Predictions of a model fitted to DFT for possibly hypothetical materials (not calculations).

According to ML-r2SCAN meta-GGA, Y2HfSe5 (P-4m2) has a constant-volume specific heat capacity at 298 K of 0.256 J/g·K.
According to ML-r2SCAN meta-GGA, ordered PdSn0.5Si0.5Se2 (Pmn21, #31) (calculated at 300 K) has a lattice thermal conductivity including grain-boundary scattering (100 nm grains) of 1.21 W/mK.
According to ML-r2SCAN meta-GGA, Sc3Al2B2 (Cmmm, #65) has a Poisson coefficient of 0.172.
At the ML-r²SCAN + spin-orbit coupling level, Cd2H5Se2S2N5O8 (P-1, #2) shows a valence-band spin splitting of 0.00 meV.
According to ML-r2SCAN meta-GGA, BaYScGe2Te5S (P-1, #2) has a cohesive energy (E_coh) of 4.15 eV per atom.
According to ML-r²SCAN+rVV10, InSb (110) deposited on Sr3SiO (001), fit 2 has a potential step due to the interface dipole of 2.24 eV.
At the ML-r²SCAN+rVV10 level, K2USnTe4 (P2/m) shows a volume magnetization μ0M of 0.014 T.
At the ML-r2SCAN meta-GGA level, Ba8Ag2In (C2/m, #12) shows a stiffness matrix element C33 of 22 GPa.
At the ML-r2SCAN meta-GGA level, Ti3Ag3Ru4Rh3S20 (Cm) shows a Debye temperature TD of 330 K.
According to ML-r2SCAN meta-GGA, ordered BaZr0.25Ti0.75O3 (R-3m, #166) has a constant-volume specific heat capacity at 298 K of 0.413 J/g·K.
According to ML-r²SCAN+U, Cu3Hf2O8 (P-1, #2) has a ∂Eg/∂p of -3 meV/GPa.
At the ML-r2SCAN meta-GGA level, MgTa5Al6NiPd4 (P4/mmm, #123) shows a maximum plasma frequency of 4.04 eV.